crystal; symmetry; theory; ε(0)
Ba3Al3Ge2SbO14; P321; ML-r2SCAN meta-GGA; 10
cubic La3B5O12; I-43m, #217; ML-r2SCAN meta-GGA; 12
orthorhombic Al17O21N3; Cccm, #66; ML-r2SCAN meta-GGA; 9
rhombohedral GeSb2S4; R-3m, #166; ML-r2SCAN and r2SCAN+rVV10; 204
tetragonal Na4NH; I41/a, #88; ML-r2SCAN meta-GGA; 12
orthorhombic Ge2S(VS4)2; Cmce, #64; ML-r2SCAN meta-GGA; 8
monoclinic Bi6WO12; P21, #4; ML-r2SCANh; 39
tetragonal BaNa2Ti4Pb3O13; I-42m, #121; ML-r2SCAN meta-GGA; 72
cubic MgNd2O4; Fd-3m, #227; ML-r2SCAN meta-GGA; 17
tetragonal CaCuSF; P4/nmm, #129; ML-r2SCAN meta-GGA; 14
Li2ZnSe2; P3m1; ML-r2SCAN meta-GGA; 11
Sr2Zn(GaO3)2; C2/m; ML-r2SCAN meta-GGA; 15
DyGdO3; Pnma; ML-r2SCAN+rVV10; 31
rhombohedral Cu3SiBr4; R3, #146; ML-r2SCAN meta-GGA; 7
cubic Lu8SnGe3S16; Fd-3m, #227; ML-r2SCAN and r2SCAN+rVV10; 18
monoclinic Li3Al3Zn2CdTe9; Cc, #9; ML-r2SCAN meta-GGA; 9
PdPtCO6; P-31c; ML-r2SCAN and HSE06; 12
orthorhombic MgAl2CN4; Pmn21, #31; ML-r2SCAN meta-GGA; 8
hexagonal AlV3O6; P6322, #182; ML-r2SCANh; 14
cubic Ca6GeO8; Fm-3m, #225; ML-r2SCAN meta-GGA; 11
Ge2WO5; P1; ML-r2SCAN meta-GGA; 19
monoclinic Ag2ZrF6; P21/c, #14; ML-r2SCAN meta-GGA; 8
triclinic CuAuGeSe3; P1, #1; ML-r2SCAN+rVV10 and PBEsol+U; 15
Li4Na2Ti5W4O25; P1; ML-HSEsol; 38